Estimated by a model fitted to DFT

Calculations on Zr-site In adjacent to Zr-site Hf in monoclinic ZrO2 (P2_1/c, No. 14) with ML-estimated DFT-HSE06 (remark: shallow levels aren't counted) yield a transition level above valence band (+1/0) of 0.41 eV.

With surrogate DFT-HSE06, we obtain for Ge on Ga's site next to W on Ga's site in β-Ga2O3 (C2/m) (remark: shallow levels aren't counted) a transition level above valence band (+3/+2) of 2.07 eV.